According to ML-r2SCAN+rVV10 and r2SCAN, AgC2N2F4S (#2) has a hole polaron stabilization energy of 145 meV.